Note: every value here is a machine-learned estimate of the named method's result; none was calculated or measured. Some random noise has been added.

Estimated trap binding energy (last interstitial only, all species neutral, positive if trapped) for vanadium at an interstitial site trapped by a vacancy with four Sn on neighbouring lattice sites in silicon (ML-predicted HSE06): about 1.7 eV.
Turning to interstitial Ag and the Y_Ge substitutional defect on neighbouring sites in SiGe, the ML-predicted HSE06 binding energy (cost of moving the two defects far apart, all species neutral) amounts to about 3.02 eV.
With the ML-predicted HSE06 functional, the neutral binding energy (referenced to the two isolated neutral defects, positive if pairing is favoured) for an interstitial Li atom and Mg at a site normally held by Ge on neighbouring sites in SiGe works out to 1.3 eV.
ML-predicted HSE06 binding energy of the added interstitial for one Cr atom in an interstitial position trapped by the SbV complex in germanium (remark: all defects neutral): about 3.3 eV.
